Estimates, from a fitted model

# ML-estimated compression modulus [GPa]; ML-estimated temperature of fusion [kelvin]; ML-estimated average volume per atom [Å³/atom]
SmYbO$_3$, 153 2600 13.90
Rh$_2$Al$_{0.9}$Sn$_{0.1}$C, 222 1700 12.17
Sr0.96Mn0.04O2H2, 34.4 970 11.50
PrMnAuO$_{0.95}$F$_{0.05}$, 104 1700 17.39